SrGe5Ga2 in Immm
functional: ML-r²SCAN
colour CIELAB (L*): 80.5

LiYSiO4 in P2_1/c
functional: ML-r²SCAN
isochoric specific heat at 298 K: 0.640 J/(g K)